ML estimates for known or invented materials

a-Ta57Ag37Se6 (at.%) / ML-r²SCAN+rVV10 (remark: a learned potential made the glass) / Young's modulus 94 GPa
amorphous Mo71B22Hf7 / ML-r²SCAN (remark: a learned potential made the glass; the modulus is about 15% above a fully relaxed glass's) / Young's modulus 201 GPa
a-As10Te49Se41 (at.%) / ML-r²SCAN+rVV10 (remark: a learned potential made the glass) / Young's modulus 16.8 GPa
amorphous Ga28Si4Te68 / ML-r²SCAN+rVV10 (remark: a learned potential made the glass) / Young's modulus 24.3 GPa
a-ZrO2–SiO2–La2O3–HfO2 (45.4 mol% ZrO2, 33.5 mol% SiO2, 8.1 mol% La2O3, 13 mol% HfO2) / ML-r²SCAN+rVV10 (remark: a learned potential made the glass) / Young's modulus 102 GPa
amorphous Bi94Sn6 oxide / ML-r²SCAN+rVV10 (remark: a learned potential made the glass) / Young's modulus 42.3 GPa
Co35Ti24Cu23P18 metallic glass (at.%) / ML-r²SCAN (remark: a learned potential made the glass; the modulus is about 15% above a fully relaxed glass's) / Young's modulus 143 GPa
a-As19Te31Se50 (at.%) / ML-r²SCAN+rVV10 (remark: a learned potential made the glass) / Young's modulus 15.9 GPa
a-La7Ge28Si23Se42 (at.%) / ML-r²SCAN+rVV10 (remark: a learned potential made the glass) / Young's modulus 37.7 GPa
amorphous Ag4S96 / ML-r²SCAN+rVV10 (remark: a learned potential made the glass) / Young's modulus 12.4 GPa
a-Na0.77Si0.18Zr0.05O0.37N0.32 / ML-r²SCAN+rVV10 (remark: a learned potential made the glass) / Young's modulus 52.7 GPa
a-Si25.4Al6.3Mg5.4B4.6O29.7N28.6 / ML-r²SCAN+rVV10 (remark: a learned potential made the glass) / Young's modulus 151 GPa
a-Y2O3–SrO (58.7 mol% Y2O3, 41.3 mol% SrO) / ML-r²SCAN+rVV10 (remark: a learned potential made the glass) / Young's modulus 88 GPa
amorphous Zr66Ti24Sn10 oxide / ML-r²SCAN+rVV10 (remark: a learned potential made the glass) / Young's modulus 135 GPa
Fe68Cr7P25 metallic glass (at.%) / ML-r²SCAN (remark: a learned potential made the glass; the modulus is about 15% above a fully relaxed glass's) / Young's modulus 148 GPa
amorphous Hf49Ga27Ti17Nb7 oxide / ML-r²SCAN+rVV10 (remark: a learned potential made the glass) / Young's modulus 130 GPa
a-HfO2–SiO2–Al2O3 (83.1 mol% HfO2, 14.4 mol% SiO2, 2.6 mol% Al2O3) / ML-r²SCAN+rVV10 (remark: a learned potential made the glass) / Young's modulus 138 GPa
a-Y93H7 (at.%, 2.375 g/cm3) / ML-r²SCAN+rVV10 (remark: a learned potential made the glass) / Young's modulus 48.5 GPa
a-HfO2–SiO2–Al2O3 (71.7 mol% HfO2, 21.4 mol% SiO2, 7 mol% Al2O3) / ML-r²SCAN+rVV10 (remark: a learned potential made the glass) / Young's modulus 130 GPa
a-Ge16B76N8 (at.%, 2.439 g/cm3) / ML-r²SCAN+rVV10 (remark: a learned potential made the glass) / Young's modulus 255 GPa
a-Mg0.72Al0.28O0.63N0.34 / ML-r²SCAN+rVV10 (remark: a learned potential made the glass) / Young's modulus 136 GPa
a-Si0.79La0.12Zr0.09O1.14N0.54 / ML-r²SCAN+rVV10 (remark: a learned potential made the glass) / Young's modulus 112 GPa
Fe77Ti17Zr6 metallic glass (at.%) / ML-r²SCAN (remark: a learned potential made the glass; the modulus is about 15% above a fully relaxed glass's) / Young's modulus 126 GPa
a-SiO2–TiO2 (51 mol% SiO2, 49 mol% TiO2) / ML-r²SCAN+rVV10 (remark: a learned potential made the glass) / Young's modulus 72 GPa